A fitted model's guesses for possibly hypothetical materials (not calculations).

titanium (Ti) [No. 194], Al in dilute solid solution / ML-r2SCAN meta-GGA / solution enthalpy referenced to the pure solute element: -1.01 eV
YGe3(021) on top of SiGe(110) / ML-r2SCAN+rVV10 with HSE06 band edges (remark: this method failed a lab check) / Schottky barrier height for electrons: 0.71 eV
Mg2PtIr5Fe2 [No. 127] / ML-r2SCAN meta-GGA / free-carrier plasma frequency: 3.13 eV
Mg2PdO4 [Cmmm], Cl on O's site / ML-r2SCAN with HSE06 band edges (remark: further charges may be stable) / E(+1/0) - E_VBM: 2.19 eV
amorphous Ta0.59Nb0.22Al0.19O2.31 / ML-r2SCAN+rVV10 (remark: a learned potential made the glass) / Young modulus: 87 GPa
aluminum (Al) [No. 194], Ta in dilute solid solution / ML-r2SCAN meta-GGA / solution enthalpy referenced to the pure solute element: -0.54 eV
Bi(0001)/α-cristobalite-type SiO2(101) interface / ML-r2SCAN+rVV10 with HSE06 band edges / Schottky barrier height for electrons: 3.53 eV
thulium(III) telluride (Tm2Te3) [No. 70], (010) facet / an ML model of the study of adsorption in HSE06+D4 (starting from r2SCAN+rVV10's structures) / ΔE_C* (HSE06+D4): 4.36 eV